Machine-learning estimates, not calculations

| formula | theory | remark | work of separation [J/m²] |
|---|---|---|---|
| Fm-3m Al(100)/Fm-3m Rh(110) junction | ML-predicted r2SCAN+rVV10 | - | 4.95 |
| P63/mmc Tc(10-10) on Fdd2 Y3Ge5(001) | ML-predicted r2SCAN+rVV10 | - | 3.33 |
| Cmcm ScGe<sub>2</sub>(010)/Pnma BaI<sub>2</sub>(001) junction | ML-predicted r2SCAN+rVV10 | this method failed a lab check: work of separation | 0.56 |
| Fm-3m NaF(100) on Pnma PrScO3(100) | ML-predicted r2SCAN+rVV10 | - | 0.75 |
| Pm-3m NdCd(110) on R-3m Sb(0001) | ML-predicted r2SCAN+rVV10 | - | 1.27 |
| P6<sub>3</sub>/mmc V<sub>2</sub>AlC(0001)/Pm-3m RuAl(110) junction | ML-predicted r2SCAN+rVV10 | - | 5.25 |
| Pnma NiSi(001)/Fm-3m LaTe(100) junction | ML-predicted r2SCAN+rVV10 | - | 1.65 |
| Fe(110) deposited on Li<sub>2</sub>O(111) | ML-predicted r2SCAN+rVV10 | this method failed a lab check: a work of adhesion's change between two substrates | 0.77 |
| P-4m2 Si<sub>3</sub>Ge(112) [diamond structure (110)]/Fm-3m KBr(110) junction | ML-predicted r2SCAN+rVV10 | - | 0.38 |
| P-6m2 NbN(10-10)/I-42d CuGaTe<sub>2</sub>(110) junction | ML-predicted r2SCAN+rVV10 | this method failed a lab check: work of separation | 0.47 |
| Pm-3m NbIr<sub>3</sub>(110)/I4<sub>1</sub>/a BaWO<sub>4</sub>(001) junction | ML-predicted r2SCAN+rVV10 | this method failed a lab check: work of separation | 1.18 |
| Pnnm PtGe<sub>2</sub>(101)/P6<sub>3</sub>/mmc Ta<sub>2</sub>GaC(0001) junction | ML-predicted r2SCAN+rVV10 | - | 3.86 |
| Pnma SrRuO<sub>3</sub>(010)/P4/nmm NdOCl(001) junction | ML-predicted r2SCAN+rVV10 | this method failed a lab check: work of separation | 1.01 |
| Fm-3m TiN(100) on I4/mmm TaNi2(110) | ML-predicted r2SCAN+rVV10 | - | 2.62 |
| P6/mmm CoSn(10-10)/C2/m PaOBr<sub>3</sub>(10-1) junction | ML-predicted r2SCAN+rVV10 | this method failed a lab check: work of separation | 0.66 |
| I4/mcm Nb<sub>5</sub>Si<sub>3</sub>(110)/Pm-3n Mo<sub>3</sub>Ga(110) junction | ML-predicted r2SCAN+rVV10 | - | 4.8 |
| I4/mmm TaNi2(001) on I4/mcm TiSb2(101) | ML-predicted r2SCAN+rVV10 | - | 3.05 |
| P-3m1 Nd<sub>2</sub>O<sub>3</sub>(01-11)/P-6m2 GaSe(0001) junction | ML-predicted r2SCAN+rVV10 | - | 0.37 |
| Fm-3m Rh(111) on P42/nmc ZrO2(001) | ML-predicted r2SCAN+rVV10 | this method failed a lab check: work of separation | 1.42 |
| Pm-3m BaZrO<sub>3</sub>(110)/F-43m VFeSb(110) junction | ML-predicted r2SCAN+rVV10 | - | 2.13 |
| P6/mmm YSi2(11-20) on Pm-3m NbRh3(110) | ML-predicted r2SCAN+rVV10 | - | 4.48 |
| Os(0001) deposited on SrMoO<sub>3</sub>(110) | ML-predicted r2SCAN+rVV10 | this method has passed no lab check, and failed one on pairs that react | 2.32 |
| Fm-3m MgO(100)/I-42d AgAlTe<sub>2</sub>(110) junction | ML-predicted r2SCAN+rVV10 | - | 0.35 |
| Fm-3m LaTe(100)/Pm-3m TmAu(100) junction | ML-predicted r2SCAN+rVV10 | - | 1.58 |